# ML estimates for known or invented materials (not simulated directly)

At the ML-DFT (r2SCAN) level, tetragonal YPdSi2B (P4/mmm) shows a bulk modulus of 135 GPa.
At the ML-DFT-PBEsol level, orthorhombic La2Zn2BN3 (Pmma) shows a bulk modulus of 123 GPa.
According to ML-r2SCAN+rVV10, triclinic C9H14FB3Ru5 (P-1) has a bulk modulus of 26.3 GPa.
At the ML-DFT (r2SCAN) level, orthorhombic Zr2SnSb3 (Fmm2) shows a bulk modulus of 90 GPa.
According to ML-DFT (r2SCAN), cubic K2LiAsF6 (Fm-3m) has a bulk modulus of 50.3 GPa.
According to ML-r2SCAN+rVV10, trigonal Sc2Si9C9O4 (P3m1) has a bulk modulus of 200 GPa.
According to ML-r2SCAN+U, rhombohedral MnAlO2 (R-3m) has a bulk modulus of 181 GPa.
According to ML-DFT (r2SCAN), trigonal VIr2Pt6 (P-31m) has a bulk modulus of 285 GPa.
At the ML-r2SCAN+U level, monoclinic Al4SiSn2O12 (P2_1) shows a bulk modulus of 192 GPa.
According to ML-DFT-PBEsol, tetragonal WPt6Ag (P4/mmm) has a bulk modulus of 264 GPa.
At the ML-r2SCAN+rVV10 level, triclinic CsK3Rb2P3Au3 (P-1) shows a bulk modulus of 23.5 GPa.
At the ML-DFT (r2SCAN) level, La6Y4MgCo (R3m) shows a bulk modulus of 31.9 GPa.